BaSrCu$_{2}$As$_{2}$ [#164] by ML-r2SCAN meta-GGA => universal anisotropy index A^U 0.161
Sr2Cr7S18 [P-1] by ML-r2SCAN meta-GGA => universal anisotropy index A^U 0.97